Approximate values from a learned model for real and hypothetical materials (not calculations)

Compound; Space group; System; Method; Lattice component of thermal diffusivity [mm²/s]
NaH2PO3; Pna21; 300 K; ML-DFT-r2SCAN; 0.68
Cd2V2O7 (cadmium vanadium oxide); Fd-3m; 300 K; ML-DFT-r2SCAN; 0.65
Lu2Np7Rh14O45 (lutetium neptunium rhodium oxide); P-1; 300 K; ML-DFT-r2SCAN; 2.51
AcLaS3; P42/mcm; at 300 K; ML-DFT-r2SCAN; 1.62
Li2PdSe2 (lithium palladium selenide); Cmc21; 300 K; ML-DFT-r2SCAN; 1.72
Rb2PdSe2 (rubidium palladium selenide); Cmc21; 300 K; ML-DFT-r2SCAN; 1.25
Au3BiS3; R3c; at 300 K; ML-DFT-r2SCAN; 0.53
K2CuNbS4 (potassium copper niobium sulfide); Fddd; 300 K; ML-r2SCAN+rVV10; 0.60